Surrogate-model predictions

formula & system & functional & remark & transition level above valence band (0/-1) [eV] \\
\hline
monoclinic HfO2 & C at an O site next to an extra, interstitial Na atom & ML-estimated HSE06 & shallow levels aren't counted & 2.76 \\